A fitted model's guesses for materials that may not exist (not first-principles results)

[ML-r2SCAN meta-GGA] rhombohedral Ge3 Ni1 Y2 (space group R-3m, no. 166): free-carrier plasma frequency = 3.39 eV
[ML-r2SCAN meta-GGA] ScAs/H-terminated diamond (110): specific interfacial energy = 0.52 J m-2
[ML-r2SCAN meta-GGA] Ba dissolved in Ru at 900 K: ΔG_seg at grain boundaries = -1.88 eV
[ML-HSE06 + SOC] Zn0.9375Mg0.0625S/Hg0.125Zn0.875S on GaP(001) (remark: this method failed a lab check): valence band offset ΔEv (positive if lower in Hg0.125Zn0.875S) = -0.18 eV
[ML-r2SCAN meta-GGA] orthorhombic Ge1 Ru1 S4 Sn2 (space group Cmc21, no. 36) (remark: without LO-TO splitting): maximum zone-center phonon frequency (no LO-TO splitting) = 366 cm^-1
[ML-r2SCAN+rVV10] Fm-3m Pd(100) on I4/mmm Cs2HgO2(001), fit 2 (remark: this method failed a lab check): work of separation W_sep = 0.46 J m-2
[ML-r2SCAN meta-GGA] cubic La6 O8 Po1 (space group Fm-3m, no. 225): me* = 0.62 m_e
[ML-HSE06 hybrid DFT] monoclinic Cu1 Ga1 S3 Zn1(010) (space group Cm, no. 8), from the bulk band edges: VBM depth below vacuum = 5.73 eV